| compound | symmetry | theory | elastic modulus c66 [GPa] |
|---|---|---|---|
| ordered ZnSiAs1.5P0.5 | C2 | ML-r²SCAN+rVV10 | 62.9 |
| PbMoF7 | P2_1 | ML-r²SCAN+U and HSE06 | 19.5 |
| Al2Ni4RuGe3 | P-4m2 | ML-r²SCAN | 86.3 |
| GeVO4 | I41md | ML-r²SCAN+U | 68.8 |
| Cs4O3 | P2_1/m | ML-r²SCAN+rVV10 | 7.1 |
| NiHf2S4 | C2/m | ML-r²SCAN | 47.5 |
| Zn4RuRh | P4/mmm | ML-r²SCAN | 77.3 |
| BaTaNbO6 | P-1 | ML-r²SCAN | 50.0 |
| Pd3Pt4Zn | C2/m | ML-r²SCAN | 80.5 |
| C10H6Br4Zr2HgN2 | P-4b2 | ML-r²SCAN+rVV10 | 13.7 |
| Ba6Zn2Ga | Fmmm | ML-r²SCAN | 10.7 |
| La2AgIn8 | P4/mmm | ML-r²SCAN | 27.1 |
| Ta3GaN | Cmcm | ML-r²SCAN | 173.4 |
| TaAg6PS4O4 | Cc | ML-r²SCAN | 14.4 |
| NbVLa6 | P4/mmm | ML-r²SCAN | 20.8 |
| F5NpO6 | C2/m | ML-r²SCAN | 9.0 |
| TlNO3 | Pnma | ML-r²SCAN | 10.3 |
| Ca2LaPt4Ga2 | Pmmm | ML-r²SCAN | 35.1 |
| Sc3FeIn2 | P4/mbm | ML-r²SCAN | 48.3 |
| Mg2ZrVO6 | P1 | ML-r²SCAN+U | 92.8 |
| MnPO | Pmn2_1 | ML-r²SCAN | 37.8 |
| ordered BaMnAl0.5Ga1.5O5 | Pnma | ML-r²SCAN+U | 43.7 |
| YAl2Fe3Ni2 | C2/m | ML-r²SCAN | 68.7 |
| Pd(SO2)2(GeF6)2 | Fdd2 | ML-r²SCAN+U and HSE06 | 8.6 |